Rough figures, taken from calculations and perturbed at random

{"compound": "Al2O3", "space_group": "C2/m", "system": "Be migration by the vacancy mechanism, θ-phase, on Al's site, paired with a vacancy of Al, charge -4", "method": "approximate r²SCAN", "remark": "The guest and the vacancy have formal charges of one sign, so they may repel, and be kept together only by the definition", "energy barrier for migration along [0 1 0] [eV]": 1.93}